Rough figures, taken from calculations and perturbed at random.

The short answer is that the approximate hybrid DFT (HSE06) segregation energy (from the interior of Al0.5Ga0.5As) for Al- or Ga-site Fe at the Al0.5Ga0.5As-on-GaAs(001) interface (1.56×10¹⁴ per cm²) is about 0.0 eV.
Based on approximate DFT (r2SCAN), the segregation energy (from the interior of Si0.75Ge0.25) for Be substituting for Ge or Si at the Si/Si0.75Ge0.25(001) interface (0.83×10¹⁴ per cm²) (remark: the alloy is an ordered stand-in) is estimated at about 0.1 eV.
Note that the approximate hybrid DFT (HSE06) segregation energy (from the interior of In0.25Ga0.75N) for Ga- or In-site Mn at the In0.25Ga0.75N-on-GaN(0001) interface (2.85×10¹⁴ per cm²) (remark: a nearly equal site gives another shift) is about 0.03 eV.
Going by approximate hybrid DFT (HSE06), the segregation energy (from the interior of Ge) for arsenic replacing germanium or silicon at the interface between the Ge layer and the Si0.25Ge0.75(001) substrate (1.59×10¹⁴ per cm²) (remark: the alloy is an ordered stand-in) should be 0.0 eV.
The segregation energy (from the interior of Si) for substitutional Al on Ge or Si sites at the Ge/Si(111) interface (1.95×10¹⁴ per cm²), according to approximate DFT (r2SCAN), is -0.6 eV.
Next is Si0.5Ge0.5 on (001) Si with Zn substitution for either Ge or Si at the interface (0.84×10¹⁴ per cm²) (remark: the alloy is an ordered stand-in), where approximate DFT (r2SCAN) puts the segregation energy (from the interior of Si) at about -0.43 eV.
The table lists the approximate hybrid DFT (HSE06) segregation energy (from the interior of Si) for Si0.5Ge0.5 on (111) Si with B substitution for either Ge or Si at the interface (1.95×10¹⁴ per cm²) (remark: the alloy is an ordered stand-in) as about -0.34 eV.
Evaluating the segregation energy (from the interior of Si0.75Ge0.25) for Si0.75Ge0.25 on (110) Si with In substitution for either Ge or Si at the interface (1.19×10¹⁴ per cm²) (remark: the alloy is an ordered stand-in) with approximate DFT (r2SCAN) gives 0.0 eV.
In this work, the segregation energy (from the interior of Ge) for the Ge/Si(111) heterojunction with O incorporated interstitially at the interface (1.95×10¹⁴ per cm²) at the approximate hybrid DFT (HSE06) level is -1.41 eV.
Approximate hybrid DFT (HSE06) puts the segregation energy (from the interior of GaN) for Se replacing N at the interface between In0.25Ga0.75N and the GaN(0001) substrate (2.85×10¹⁴ per cm²) at -0.5 eV.
Based on approximate DFT (r2SCAN), the segregation energy (from the interior of Ge) for substitutional Pb on Ge or Si sites at the Ge/Si(110) interface (0.8×10¹⁴ per cm²) is estimated at 0.0 eV.
What does approximate DFT (r2SCAN) give for the segregation energy (from the interior of GaAs) of Al- or Ga-site Cd at the AlAs-on-GaAs(001) interface (0.78×10¹⁴ per cm²)? 0.11 eV.
Modelling Te in place of Ge or Si at the interface of Si on Si0.75Ge0.25(001) (1.66×10¹⁴ per cm²) (remark: the alloy is an ordered stand-in) with approximate hybrid DFT (HSE06), one finds that the segregation energy (from the interior of Si) is 0.03 eV.
With exchange and correlation described by approximate DFT (r2SCAN), the segregation energy (from the interior of Si) for Si0.5Ge0.5 on (111) Si with Se substitution for either Ge or Si at the interface (1.95×10¹⁴ per cm²) (remark: the alloy is an ordered stand-in) is about 0.02 eV.
Question: For Al in place of Ge or Si at the interface of Si0.5Ge0.5 on Si(001) (1.69×10¹⁴ per cm²) (remark: the alloy is an ordered stand-in), what is the segregation energy (from the interior of Si) in approximate hybrid DFT (HSE06)? Answer: -0.3 eV.
As for Si0.75Ge0.25 on (110) Si with Be substitution for either Ge or Si at the interface (1.19×10¹⁴ per cm²) (remark: the alloy is an ordered stand-in), the segregation energy (from the interior of Si) with approximate hybrid DFT (HSE06) comes out at -0.3 eV.
What does approximate DFT (r2SCAN) give for the segregation energy (from the interior of Si) of Si0.75Ge0.25 on (110) Si with Bi substitution for either Ge or Si at the interface (1.19×10¹⁴ per cm²) (remark: the alloy is an ordered stand-in)? about 0.02 eV.
Applied to Se in place of As or P at the interface of In0.5Ga0.5P on GaAs(001) (1.56×10¹⁴ per cm²), approximate DFT (r2SCAN) gives the segregation energy (from the interior of GaAs) as about -0.1 eV.
